# Estimates from a network trained on simulations for materials that may not exist (not calculations)

1. amorphous SiO2/HfO2 with a mixed-oxide dipole layer (75% Sn, 25% Sm): ML-r2SCAN meta-GGA (remark: a learned potential made the glass; this method failed a lab check; the HfO2 is largely crystalline) Vt shift -0.137 V
2. amorphous SiO2/HfO2 with a mixed-oxide dipole layer (75% Yb, 25% Nb): ML-r2SCAN meta-GGA (remark: a learned potential made the glass; this method failed a lab check; the HfO2 is largely crystalline) Vt shift -0.135 V
3. amorphous SiO2/HfO2 with an oxide layer of 75% Na and 25% Sn: ML-r2SCAN meta-GGA (remark: a learned potential made the glass; this method failed a lab check; the HfO2 is largely crystalline) Vt shift -1.262 V
4. amorphous SiO2/HfO2 with a mixed-oxide dipole layer (75% Al, 25% U): ML-r2SCAN meta-GGA (remark: a learned potential made the glass; this method failed a lab check; the HfO2 is largely crystalline) Vt shift 0.090 V
5. amorphous SiO2/HfO2 with a mixed-oxide dipole layer (75% B, 25% Te): ML-r2SCAN meta-GGA (remark: a learned potential made the glass; this method failed a lab check; the HfO2 is largely crystalline) Vt shift -0.567 V
6. amorphous SiO2/HfO2 with a mixed-oxide dipole layer (75% Be, 25% Ga): ML-r2SCAN meta-GGA (remark: a learned potential made the glass; this method failed a lab check; the HfO2 is largely crystalline) Vt shift 0.136 V
7. amorphous SiO2/HfO2 with a mixed-oxide dipole layer (75% Sr, 25% Ho): ML-r2SCAN meta-GGA (remark: a learned potential made the glass; this method failed a lab check; the HfO2 is largely crystalline) Vt shift -0.992 V
8. amorphous SiO2/HfO2 interface with 3.6×10¹⁴ titanium atoms per cm² added as an oxide layer: ML-r2SCAN meta-GGA (remark: a learned potential made the glass; this method failed a lab check; the HfO2 is largely crystalline) Vt shift -0.090 V